Calculated results with some random noise added

Hf0.5Zr0.5O2 in hafnia's polar orthorhombic form, with Hf and Zr in alternate (001) planes, H interstitial beside substitutional Mg on the Hf sublattice; approximate HSE06 (remark: the host may rearrange around Mg_Hf–H_i(+1)); transition level above valence band (+1/-1) 0.93 eV
Si (Fd-3m), +2 state of mobile interstitial Mg, diamond-cubic; approximate r2SCAN; energy barrier for diffusion (excluding formation) (in all three dimensions) 0.89 eV
HfO2 (Pca21), complex of a vacancy left by a missing O atom and the C-on-O substitution at nearest-neighbour separation; approximate HSE06; energy released by the reaction C_O(-2) + v_O(0) → C_O–v_O(-2) 0.14 eV
4H-SiC (P63mc), B_C-Cl_C complex; approximate HSE06; depth of the -1/-2 level below the CBM 0.43 eV
monoclinic ZrO2 (P21/c), yttrium atom occupying a zirconium site beside nitrogen replacing an oxygen atom; approximate HSE06; binding energy when E_F lies at the conduction band's bottom -0.61 eV
Ga2O3, interstitially diffusing Ti, q = +4, β-phase; approximate HSE06; energy barrier for diffusion (excluding formation) (along [0 0 1]) 0.91 eV
wurtzite GaN, Mg_Ga-Mg_Ga complex; approximate HSE06; binding energy (attraction positive) for Mg_Ga(-1) + Mg_Ga(-1) → Mg_Ga–Mg_Ga(-2) -0.41 eV
α-Al2O3, interstitial Cu next to the Ca-on-Al substitution; approximate HSE06 (remark: the host may rearrange around Ca_Al–Cu_i(-2); the host may rearrange around Cu_i(-1)); binding energy (positive if they attract) (Fermi level at the conduction band's bottom) 0.48 eV